Estimates, from a fitted model

# ML-estimated thermal conductivity [W/mK]; ML-estimated energy of formation [eV/at.]; ML-estimated shear modulus [gigapascals]
Cs6HfSe3Cl22: 0.47 -1.48 6.3
Ba3Gd3RhO9: 1.7 -3.12 58
AlGaSb2: 18 -0.25 31.8
Sm3C6N5: 3.7 -0.71 37.5
KYbOsS4: 1.6 -1.20 18.4
SiAg2S3: 0.27 -0.49 15.8
Na0.99Ag0.01F (Fm-3m): 13 -2.95 29.2
Rb3PSe4: 0.71 -1.05 6.2